| Compound | Space group | Theory | Plasma frequency [eV] |
|---|---|---|---|
| Ca8Sn2Ge | C2/m | ML-r2SCAN meta-GGA | 1.7 |